Estimated by a model fitted to DFT

ZrSi2 (001)/Re (10-10) interface; ML-r2SCAN+rVV10; work of separation W_sep: 4 J/m2
PtSe2 (0001)/Ru7B3 (0001) interface; ML-r2SCAN+rVV10; work of separation W_sep: 2.2 J/m2
Au (110)/KZnF3 (100) interface; ML-r2SCAN+rVV10 (remark: this method failed a lab check: work of separation); work of separation W_sep: 0.7 J/m2
KNdS2 (0001)/Xe (111) interface; ML-r2SCAN+rVV10; work of separation W_sep: 0.1 J/m2
IrO2 (100)/KHgF3 (110) interface; ML-r2SCAN+rVV10 (remark: this method failed a lab check: work of separation); work of separation W_sep: 1.8 J/m2
rhombohedral MoS2 (0001)/CaGa2As2 (10-14) interface; ML-r2SCAN+rVV10; work of separation W_sep: 0.4 J/m2
MgB2 (10-11)/NbB (111) interface; ML-r2SCAN+rVV10; work of separation W_sep: 3.3 J/m2
Yb (100)/YSe (100) interface; ML-r2SCAN+rVV10; work of separation W_sep: 1 J/m2
TaN (11-20) (P-62m)/BaMoO3 (100) interface; ML-r2SCAN+rVV10; work of separation W_sep: 2.2 J/m2
CdBr2 (0001) [4H polytype]/Pr2O2Te (101) interface; ML-r2SCAN+rVV10; work of separation W_sep: 0.3 J/m2
Ba3SnO (100)/ZrOS (100) interface; ML-r2SCAN+rVV10 (remark: this method failed a lab check: work of separation); work of separation W_sep: 2.6 J/m2
ZrPtGe (001)/Si (100) interface; ML-r2SCAN+rVV10 (remark: this method failed a lab check: work of separation); work of separation W_sep: 3 J/m2